Estimated by a model fitted to DFT

## monoclinic zirconia, Sr_Zr–C_Zr center
ML-predicted HSE results
pairing energy (energy cost of separating the pair) for (C_Zr–Sr_Zr)^{0} formed from C_Zr^{0} + Sr_Zr^{0}: 1.91 eV

## sapphire (alumina), Cu_i–P_O center
ML-estimated HSE results
pairing energy (energy cost of separating the pair) for (P_O–Cu_i)^{1+} formed from P_O^{0} + Cu_i^{1+}: 1.24 eV

## hafnium oxide (HfO2) (space group Pca21, #29), O_i–In_Hf center
ML-estimated HSE results
pairing energy (energy cost of separating the pair) for (In_Hf–O_i)^{1-} formed from In_Hf^{1-} + O_i^{0}: 0.18 eV

## rutile SnO2 (space group P42/mnm), Ca on Sn's site next to Te on O's site
ML-predicted HSE results
remark: shallow levels aren't counted
(2+/0) defect level below the bottom of the conduction band: 1.15 eV

## 4H-silicon carbide, In_C–As_C center
surrogate HSE results
remark: shallow levels aren't counted
(3+/2+) defect level above the top of the valence band: 0.01 eV

## zincblende gallium arsenide, Ta_Ga–C_As center
estimated HSE results
remark: shallow levels aren't counted
acceptor ionization energy (0/1-): 1.24 eV

## rhombohedral lanthanum aluminate (space group R-3c, #167), V_O–Mo_La center
surrogate HSE results
pairing energy (energy cost of separating the pair) for (Mo_La–V_O)^{1-} formed from Mo_La^{1-} + V_O^{0}: 0.74 eV

## anatase titanium dioxide, migration of the Mo interstitial, q=+3
surrogate HSE results
migration barrier: 1.67 eV